Machine-learning estimates, not calculations

[ML-HSE06] anatase TiO2 (space group I41/amd), Ag on Ti's site next to Al on Ti's site: pairing energy (positive if bound) for neutral pair from neutral constituents = 0.71 eV
[surrogate HSE06] monoclinic HfO2 (space group P21/c), Y on Hf's site next to interstitial N (remark: shallow levels aren't counted): transition level ε(0/+1) measured from the VBM = 2.21 eV
[ML-HSE06] wurtzite GaN, Mo_Ga–Ge_Ga complex: pairing energy (positive if bound) for neutral pair from neutral constituents = 0.06 eV
[estimated HSE06] β-Si3N4 (space group P6_3/m), K_i–P_Si complex: pairing energy (positive if bound) for neutral pair from neutral constituents = 3.8 eV